Sm$_{3}$Pd$_{8}$Sb$_{4}$ (Fm-3m) | ML-r2SCAN | R(450 nm): 42.4 %
Ir$_{3}$Sc$_{5}$ (P4/mmm) | ML-r2SCAN | R(450 nm): 38.6 %
Sr$_{2}$Pd$_{6}$GaSb (C2/m) | ML-r2SCAN | R(450 nm): 52.8 %
Ag$_{3}$Au$_{2}$Sn (R32) | ML-r2SCAN | R(450 nm): 68.5 %
Y$_{3}$In$_{4}$Ga$_{2}$ (C2/m) | ML-r2SCAN | R(450 nm): 54.3 %
BaLiBN (P4/nmm) | ML-r2SCAN | R(450 nm): 20.1 %
Zr$_{3}$Ti$_{4}$NbS$_{4}$ (P1) | ML-r2SCAN | R(450 nm): 51.5 %
Sr2LuMn2O7 (I4/mmm) | ML-r2SCAN+U | R(450 nm): 12.8 %
Sc$_{6}$SnP$_{2}$S$_{3}$ (C2/m) | ML-r2SCAN | R(450 nm): 34.8 %
HfZr$_{2}$C$_{3}$ (P-3m1) | ML-r2SCAN | R(450 nm): 38.4 %
Sc$_{2}$Ni$_{2}$Zn (P4/m) | ML-r2SCAN | R(450 nm): 52.7 %
TiFe2Au (P42/mmc) | ML-r2SCAN | R(450 nm): 55.3 %